Machine-learning estimates, not calculations

4H-SiC, Se_C substitution next to a Cr_i interstitial
functional: surrogate HSE06
binding energy (positive if they attract) (between neutral defects): 0.97 eV

alpha-quartz SiO2 (space group P3221), Mg_Si-O_i complex
functional: ML-HSE06
binding energy (attraction positive) for Mg_Si(-2) + O_i(-2) → Mg_Si–O_i(-4): -2.44 eV

wurtzite GaN, nearest-neighbor pair of S replacing a N atom and P on the Ga site
functional: ML-HSE06
binding energy for all-neutral constituents: 0.91 eV

InGaZnO4 (space group P2/m), B at a site normally held by Zn and Ag substituting for In side by side, an ordered alloy
functional: estimated HSE06
fixed-charge binding energy for Ag_In(0) + B_Zn(+1) → Ag_In–B_Zn(+1): 0.4 eV